Machine-learning estimates for known or invented materials:

Task: estimate the ML-DFT-r2SCAN result for Ba₃INa₃O₈ [R3̄m, #166].
Answer: electron effective mass along c 0.54 m_0

Task: estimate the ML-r2SCAN+rVV10 result for Au₂Se₄SiZn [I222, #23].
Answer: electron effective mass along c 0.39 m_0

Task: estimate the ML-r2SCAN+rVV10 result for CsGa₂InPb₃Te₈ [P1̄, #2].
Answer: electron effective mass along c 0.55 m_0

Task: estimate the ML-r2SCAN+rVV10 result for BiRuF7 [R-3].
Answer: electron effective mass along c 15.8 m_0

Task: estimate the ML-r2SCAN+rVV10 result for Cd₂Se₄Sn [I4̄, #82].
Answer: electron effective mass along c 0.159 m_0

Task: estimate the ML-DFT-r2SCAN result for K₂Na₂O₄Pd [C2/m, #12].
Answer: electron effective mass along c 3.7 m_0

Task: estimate the ML-DFT-r2SCAN result for NaGdZn2F8 [I422].
Answer: electron effective mass along c 0.60 m_0

Task: estimate the ML-r2SCAN+rVV10 result for K₂PbSe₄Sn [I4̄2m, #121].
Answer: electron effective mass along c 0.44 m_0

Task: estimate the ML-r2SCAN+U+rVV10 result for Br₆CaCs₂Sn [P3̄m1, #164].
Answer: electron effective mass along c 1.03 m_0

Task: estimate the ML-DFT-r2SCAN result for InNa₅S₄ [Pmmn, #59].
Answer: electron effective mass along c 0.34 m_0

Task: estimate the ML-DFT-r2SCAN result for Hf₄N₇SrYb [P6₃mc, #186].
Answer: electron effective mass along c 10.9 m_0

Q: What does ML-r2SCAN+rVV10 give for Br₂I₄Rb₂Te [I4/mmm, #139]?
A: The electron effective mass along c is 0.56 m_0.

Task: estimate the ML-r2SCAN+rVV10 result for Cl₄FK₂Sc [P4/mmm, #123].
Answer: electron effective mass along c 6.1 m_0

Task: estimate the ML-DFT-r2SCAN result for KMo₂O₈Sm [P4/nnc, #126].
Answer: electron effective mass along c 2.42 m_0

Task: estimate the ML-DFT-r2SCAN result for F₄H₂Sr [Fddd, #70].
Answer: electron effective mass along c 0.59 m_0

Q: What does ML-r2SCAN+rVV10 give for F₆Ta [Pnma, #62]?
A: The electron effective mass along c is 24.7 m_0.